Machine-learning estimates, not calculations

ZrS3(001)/CaMoO4(001) by ML-predicted r2SCAN+rVV10 => ideal work of separation 0.26 J m⁻²
Mg(0001)/B-ended rhombohedral MoB2-structured MoB2(0001) stack by ML-predicted r2SCAN+rVV10 (remark: this method has passed no lab check, and failed one on pairs that react) => ideal work of separation 2.89 J m⁻²
VB(111)/Cu3Ge(001) by ML-predicted r2SCAN+rVV10 => ideal work of separation 3.29 J m⁻²
SrNbO3(101)/CaSe(100) by ML-predicted r2SCAN+rVV10 (remark: this method failed a lab check: work of separation) => ideal work of separation 1.47 J m⁻²
NdCd(111)/MgCl2(0001) by ML-predicted r2SCAN+rVV10 (remark: this method failed a lab check: work of separation) => ideal work of separation 0.28 J m⁻²
Lu(0001)/RbYS2(11-20) by ML-predicted r2SCAN+rVV10 (remark: this method failed a lab check: work of separation) => ideal work of separation 1.27 J m⁻²
V3Sn(100)/PdGe(101) by ML-predicted r2SCAN+rVV10 => ideal work of separation 3.07 J m⁻²
CaWO4(001)/cubic C(110) by ML-predicted r2SCAN+rVV10 => ideal work of separation 1.26 J m⁻²
Cu2ZnSnS4(100)/BaI2(100) by ML-predicted r2SCAN+rVV10 => ideal work of separation 0.81 J m⁻²
ZrMo2(110)/ScNiSb(110) by ML-predicted r2SCAN+rVV10 (remark: this method failed a lab check: work of separation) => ideal work of separation 3.02 J m⁻²
LaCuO2(01-12)/ZnCl2(110) by ML-predicted r2SCAN+rVV10 => ideal work of separation 0.72 J m⁻²
TaO2(100)/Cu2GeTe3(010) by ML-predicted r2SCAN+rVV10 => ideal work of separation 0.28 J m⁻²
tetragonal MoO2(001)/TaC(100) by ML-predicted r2SCAN+rVV10 => ideal work of separation 1.79 J m⁻²
PdAs2(111)/TiGe2(010) by ML-predicted r2SCAN+rVV10 => ideal work of separation 2.28 J m⁻²
triclinic HfZrO4(001) [baddeleyite (001)]/MgTi2O5(110) by ML-predicted r2SCAN+rVV10 => ideal work of separation 1.46 J m⁻²
AlB2-type YSi2(10-10)/ScB2(10-11) by ML-predicted r2SCAN+rVV10 => ideal work of separation 2.62 J m⁻²
Lu2Sn2O7(110)/GdAlO3(001) by ML-predicted r2SCAN+rVV10 => ideal work of separation 1.5 J m⁻²
Pm-3m VIr3(110) on C2/m AlNbO4(20-1) by ML-predicted r2SCAN+rVV10 (remark: this method failed a lab check: work of separation) => ideal work of separation 1.06 J m⁻²
Si2N2O(110)/FeP2(010) by ML-predicted r2SCAN+rVV10 => ideal work of separation 2.16 J m⁻²
P4/mbm V3B2(100) on R32 Ni3S2(10-11) by ML-predicted r2SCAN+rVV10 => ideal work of separation 3.9 J m⁻²
cubic C(110)/rhombohedral Ga2O3(10-11) by ML-predicted r2SCAN+rVV10 => ideal work of separation 1.99 J m⁻²
Ti(0001)/Pt2Si(112) by ML-predicted r2SCAN+rVV10 => ideal work of separation 4.57 J m⁻²
V3B4(110)/Ti2Se(010) by ML-predicted r2SCAN+rVV10 => ideal work of separation 3.46 J m⁻²
Ti3O(10-10)/B6O(10-11) by ML-predicted r2SCAN+rVV10 (remark: this method failed a lab check: work of separation) => ideal work of separation 3.9 J m⁻²
Fd-3m ZnAl2O4(111) on P-3m1 Ba5Ta4O15(0001) by ML-predicted r2SCAN+rVV10 => ideal work of separation 2.29 J m⁻²
P6/mmm TaB2(10-11) on Fd-3m NdMg2(110) by ML-predicted r2SCAN+rVV10 => ideal work of separation 2.65 J m⁻²
Pm-3m ScRh3(100) on R-3m TlSbTe2(0001) by ML-predicted r2SCAN+rVV10 (remark: this method failed a lab check: work of separation) => ideal work of separation 1.53 J m⁻²
Hf(0001) on Sr-ended SrVO3(001) (cubic perovskite structure) by ML-predicted r2SCAN+rVV10 (remark: this method has passed no lab check, and failed one on pairs that react) => ideal work of separation 1.83 J m⁻²
ZrRh3(100)/LaPt2(111) by ML-predicted r2SCAN+rVV10 => ideal work of separation 3.93 J m⁻²
ScGe(001)/Ac(111) by ML-predicted r2SCAN+rVV10 => ideal work of separation 1.86 J m⁻²
ScNi2(110)/V3Sn(100) by ML-predicted r2SCAN+rVV10 => ideal work of separation 4.13 J m⁻²
TaB(111)/δ-NbN(100) by ML-predicted r2SCAN+rVV10 => ideal work of separation 3.24 J m⁻²